Machine-learning estimates, not calculations

formula	functional	remark	work of separation [J/m²]
trigonal TiSe2(0001) grown on cubic Ag3PO4(110)	estimated r2SCAN+rVV10	this method failed a lab check: work of separation	0.6
hexagonal ZrTe(10-11) grown on orthorhombic Sr2Si(100)	estimated r2SCAN+rVV10	this method failed a lab check: work of separation	1.1
Fm-3m Rh(100) on P63/mcm Sc5Si3(0001)	estimated r2SCAN+rVV10	-	4.9
hexagonal TiB2(10-12) grown on orthorhombic CaCl2(110)	estimated r2SCAN+rVV10	this method failed a lab check: work of separation	0.9
cubic NdPt2(110) grown on cubic LaRh2(110)	estimated r2SCAN+rVV10	-	3.9
SnSe(100) [Pnma] grown on tetragonal BaTiO3(210)	estimated r2SCAN+rVV10	-	0.8
monoclinic Pd7Se2(001) grown on hexagonal Zr3Al3C5(0001)	estimated r2SCAN+rVV10	-	3.4
hexagonal Sr(10-10) grown on hexagonal Ho(0001)	estimated r2SCAN+rVV10	-	1.4
cubic Co2MnSn(110) grown on cubic CoAl(110)	estimated r2SCAN+rVV10	-	3.9
trigonal PtSe2(0001) grown on orthorhombic ZrSi2(001)	estimated r2SCAN+rVV10	-	0.8
cubic YB12(111) grown on orthorhombic BaI2(001)	estimated r2SCAN+rVV10	this method failed a lab check: work of separation	0.4
P42/mnm MgF2(110) on Fm-3m ZrO2(110)	estimated r2SCAN+rVV10	-	1
film of Al(001) on MoC(10−11)	estimated r2SCAN+rVV10	this method has passed no lab check, and failed one on pairs that react	3.4
P-6m2 ZrTe(10-10) on P63/mcm Ti5Si3(0001)	estimated r2SCAN+rVV10	-	1.6
W(111) [Im-3m] grown on cubic BaS(100)	estimated r2SCAN+rVV10	this method failed a lab check: work of separation	1.3
cubic Au(111) grown on trigonal Pr2O3(01-11)	estimated r2SCAN+rVV10	this method failed a lab check: work of separation	1.1